{"formula": "tetragonal HfSiS (001) deposited on orthorhombic AlTaO4 (010)", "xc": "ML-r2SCAN+rVV10 with HSE06 band edges", "remark": "this method failed a lab check", "ΦBn [eV]": 2.2}
{"formula": "orthorhombic YGe (010) deposited on rhombohedral RbHoO2 (10-14)", "xc": "ML-r2SCAN+rVV10 with HSE06 band edges", "remark": "this method failed a lab check; 4f levels left out", "ΦBn [eV]": 0.7}
{"formula": "orthorhombic ZrSi (001) deposited on rhombohedral Ba2BiSbO6 (0001), coincidence cell 3", "xc": "ML-r2SCAN+rVV10 with HSE06 band edges", "remark": "this method failed a lab check", "ΦBn [eV]": 0.5}
{"formula": "monoclinic HfTe3 (001) deposited on cubic RbF (100), coincidence cell 2", "xc": "ML-r2SCAN+rVV10 with HSE06 band edges", "remark": "this method failed a lab check", "ΦBn [eV]": 5.0}